Estimates from a network trained on simulations for possibly hypothetical materials (not calculations).

formula & space group & functional & static ε$_{r}$ \\
\hline
Cu$_{2}$TiO$_{4}$ & P4$_{1}$22 & ML-r2SCAN meta-GGA & 25.5 \\